| Formula | Space group | System | Theory | Formation energy of a close antisite pair [eV] |
|---|---|---|---|---|
| triclinic Re2O4Cl5 | P1 | single Re ↔ Cl site swap, charge: 0 | ML-r²SCAN | 5.87 |